Approximate values from a learned model for materials that may not exist (not calculations)

ML-DFT-r2SCAN run on Sr2BiN (C2/m), neutral N vacancy (V_{N}), N-rich conditions finished: E_f = 1.65 eV
ML-r²SCAN+rVV10 run on Cs2SrGeBr6 (Fm-3m) finished: effective mass of electrons = 0.54 mₑ
ML-r²SCAN+rVV10 run on C10H12N6O4S2 (P-1), (001) surface, from the bulk band edges finished: IP = 5.91 eV
ML-DFT-r2SCAN run on V4FeTe6 (P2/m) finished: bulk modulus K = 53 GPa